According to ML-r²SCAN, cubic Cr$_{3}$B$_{7}$O$_{13}$Br boracite has an estimated bandgap of 2.06 eV.